Machine-learning estimates, not calculations

1. wurtzite GaN (P63mc), complex of Sn substituting for Ga and a N interstitial: ML-HSE06 charge-neutral pair binding energy 1.28 eV
2. 4H-SiC, La on C's site next to Zn on Si's site: ML-HSE06 reaction energy gain for La_C(+3) + Zn_Si(0) → La_C–Zn_Si(+3) 2.99 eV
3. ZB InP, Be substituting for In next to interstitial K: ML-estimated HSE06 charge-neutral pair binding energy 1.8 eV
4. w-AlN, As_N-Sc_Al pair: ML-predicted HSE06 (remark: shallow levels aren't counted) (+3/+2) level measured from the valence band maximum 0.55 eV
5. hexagonal La2O3 (P-3m1), substitutional P on the O site as a nearest neighbour of interstitial H: ML-predicted HSE06 (remark: shallow levels aren't counted) ε(+8/+6) above the valence band maximum 1.22 eV
6. ferroelectric orthorhombic HfO2, Ta_Hf substitutional defect adjacent to substitutional Ti on the Hf site: ML-estimated HSE06 (remark: shallow levels aren't counted) transition level above valence band (-1/-2) 5.21 eV
7. ZrO2 (P42/nmc), Ge migration by the interstitial mechanism, tetragonal, charge +4: ML-estimated HSE06 migration energy 2.53 eV
8. α-Al2O3 (R-3c), iodine in place of one oxygen atom paired with lutetium replacing an aluminum atom: ML-estimated HSE06 defect-pair binding energy for I_O(+3) + Lu_Al(+1) → I_O–Lu_Al(+4) 0.55 eV